Properties predicted by machine learning for real and hypothetical materials (not calculations).

Crystal, Space group, Method, Lead of parallel spins over the best other order [meV per magnetic atom]
Na₈Mn₂Sr₃, R-3m, ML-r²SCAN, -21
Pb7Ni16SnO32, I-42m, ML-r²SCAN+U, -30